Rough figures, taken from calculations and perturbed at random

## monoclinic HfO2, one Sc atom in place of a host Hf atom with the S_O substitutional defect as its nearest neighbour
approximate HSE06 results
remark: a level of S_O–Sc_Hf may be missing
association energy for S_O(0) + Sc_Hf(-1) → S_O–Sc_Hf(-1): 0.69 eV